Estimated by a model fitted to DFT

carborundum (#216), N_i migration, 3C, doubly negative by ML-predicted DFT (r2SCAN) -> migration barrier 2.12 eV